I solute in Ag at 700 K / ML-r2SCAN meta-GGA / free energy of segregation to grain boundaries -0.61 eV
F solute in Au at 800 K / ML-r2SCAN meta-GGA / free energy of segregation to grain boundaries -0.43 eV